# Surrogate-model predictions (not first-principles results)

- bilayer TiBr3 (space group 151): ML-r2SCAN+rVV10 (remark: this method failed a lab check) work of separation 0.19 J/m²
- Fm-3m Cu(111) on Fm-3m Co2FeGa(110): ML-r2SCAN+rVV10 (remark: this method failed a lab check) work of separation 3.8 J/m²
- HgxCd1−xSe (x = 0.3125)/AlxGa1−xP (x = 0.0625) heterojunction on GaSb(001): ML-HSE06+SOC (remark: this method failed a lab check) hole barrier from the first layer into the second -0.6 eV
- amorphous (SiO2)0.734(Al2O3)0.203(Sc2O3)0.063: ML-HSE06 hybrid DFT (remark: a learned potential made the glass) estimated gap with tail states 5.7 eV